Approximate values: calculated results with some random noise added.

Applied to an interfacial Mg_Ge or Mg_Si defect in the Si0.5Ge0.5/Si(111) heterostructure (1.95 × 10¹⁴ atoms per square centimeter) (remark: the alloy is an ordered stand-in), approximate DFT (r2SCAN) gives the impurity segregation energy (interface minus bulk Si0.5Ge0.5) as about 0.1 eV.
Checked the approximate hybrid DFT (HSE06) donor ionization energy (+/0) for the Cu–Sn complex (Cu_Ga–Sn_Ga) in GaAs (remark: at or just beyond a band edge in HSE06) and got 1.26 eV.
Estimated φ_Bp for I4/mcm Mo5Si3(101) on R-3 ZnPdF6(01-12) (remark: this method failed a lab check: a barrier's change between two metals on one substrate) (approximate r2SCAN+rVV10 with HSE06 band edges): 3.80 eV.
Method: approximate r2SCAN+rVV10 with HSE06 band edges; property: band offset VBM(HfSiO4) − VBM(InGaO3); structure: an I41/amd HfSiO4(100)/P63/mmc InGaO3(0001) junction; value: about 0.11 eV.
The band offset CBM(GaSb) − CBM(GeF2) for F-43m GaSb(110) on P212121 GeF2(011), according to approximate r2SCAN+rVV10 with HSE06 band edges, is -2.3 eV.
Approximate r2SCAN+rVV10 | PdSi(111) (MnP structure) covered by Sn(100) | work of separation (WoS) | about 1.74 J m⁻²
In this work, the E_c − ε(0/2−) for the Al–F complex (Al_Si–F_i) in 4H-SiC at the approximate hybrid DFT (HSE06) level is 1.31 eV.
